Estimated by a model fitted to DFT

formula, theory, remark, result
film of cubic Ni3Ge(100) on orthorhombic Mo2C(101), ML-predicted r2SCAN+rVV10, -, work per unit area to separate the interface into two free surfaces 4.76 J m⁻²
I4/mmm NbPd3(001) on R-3m Ti8C5(01-12), ML-predicted r2SCAN+rVV10, -, work per unit area to separate the interface into two free surfaces 3.8 J m⁻²
film of hexagonal HfB2(10-11) on orthorhombic MgB4(100), ML-predicted r2SCAN+rVV10, this method failed a lab check: work of separation, work per unit area to separate the interface into two free surfaces 2.29 J m⁻²
Fm-3m Au(111) on P42/mnm IrO2(100), ML-predicted r2SCAN+rVV10, -, work per unit area to separate the interface into two free surfaces 1.52 J m⁻²
film of orthorhombic Zn2PN3(100) on orthorhombic AlGaN2(100) [wurtzite (11-20)], ML-predicted r2SCAN+rVV10, -, work per unit area to separate the interface into two free surfaces 4.06 J m⁻²
film of hexagonal Ti(0001) on orthorhombic FeAl3Si2(001), ML-predicted r2SCAN+rVV10, -, work per unit area to separate the interface into two free surfaces 3.99 J m⁻²
film of orthorhombic Sb2Se3(100) on tetragonal BiOBr(001), ML-predicted r2SCAN+rVV10, -, work per unit area to separate the interface into two free surfaces 0.21 J m⁻²
film of cubic BaO(100) on monoclinic Y2S3(10-1), ML-predicted r2SCAN+rVV10, -, work per unit area to separate the interface into two free surfaces 0.83 J m⁻²
film of cubic KMgH3(110) on tetragonal MgSiAs2(110), ML-predicted r2SCAN+rVV10, -, work per unit area to separate the interface into two free surfaces 0.87 J m⁻²
Fm-3m Pt(110) on R-3m CuInO2(11-20), ML-predicted r2SCAN+rVV10, this method failed a lab check: work of separation, work per unit area to separate the interface into two free surfaces 2.22 J m⁻²
film of W(110) [Im-3m] on rhombohedral Sr3V2O8(01-12), ML-predicted r2SCAN+rVV10, this method failed a lab check: work of separation, work per unit area to separate the interface into two free surfaces 1.15 J m⁻²
film of hexagonal WSe2(0001) on orthorhombic AlGaN2(100) [wurtzite (11-20)], ML-predicted r2SCAN+rVV10, -, work per unit area to separate the interface into two free surfaces 0.38 J m⁻²
film of hexagonal Ti2AlC(0001) on SiO2(001) [P41212], ML-predicted r2SCAN+rVV10, this method failed a lab check: work of separation, work per unit area to separate the interface into two free surfaces 2.98 J m⁻²
film of TiSi2(001) [Fddd] on orthorhombic Cu2SnTe3(101), ML-predicted r2SCAN+rVV10, -, work per unit area to separate the interface into two free surfaces 1.62 J m⁻²
film of cubic ZrMo2(111) on cubic Mg2Ge(111), ML-predicted r2SCAN+rVV10, this method failed a lab check: work of separation, work per unit area to separate the interface into two free surfaces 2.55 J m⁻²
film of cubic YIr2(100) on tetragonal ZnAl2Te4(100), ML-predicted r2SCAN+rVV10, this method failed a lab check: work of separation, work per unit area to separate the interface into two free surfaces 2.27 J m⁻²
P-43m Cu3VSe4(110) on R-3m NaHoS2(10-14), ML-predicted r2SCAN+rVV10, -, work per unit area to separate the interface into two free surfaces 0.66 J m⁻²
film of cubic CuAu3(111) on monoclinic MoO2(10-1), ML-predicted r2SCAN+rVV10, -, work per unit area to separate the interface into two free surfaces 0.9 J m⁻²
film of cubic PtAl(100) on tetragonal Zr3Ge(100), ML-predicted r2SCAN+rVV10, -, work per unit area to separate the interface into two free surfaces 3.11 J m⁻²
Au(111) on top of anti-CdI2-structured Ta2C(01−12), ML-predicted r2SCAN+rVV10, "this method has passed no lab check, and failed one on pairs that react", reversible work per unit area to separate the interface into two free surfaces 3.4 J m⁻²
I4/m Ti5Te4(110) on C2/m Ca3V2O8(100), ML-predicted r2SCAN+rVV10, this method failed a lab check: work of separation, work per unit area to separate the interface into two free surfaces 0.96 J m⁻²
film of tetragonal TiGa3(001) on cubic TiRe(100), ML-predicted r2SCAN+rVV10, -, work per unit area to separate the interface into two free surfaces 4.65 J m⁻²
film of cubic SrTl(110) on cubic Na(100), ML-predicted r2SCAN+rVV10, -, work per unit area to separate the interface into two free surfaces 0.66 J m⁻²
Fd-3m YIr2(110) on P63/mmc Cd(10-10), ML-predicted r2SCAN+rVV10, -, work per unit area to separate the interface into two free surfaces 2.98 J m⁻²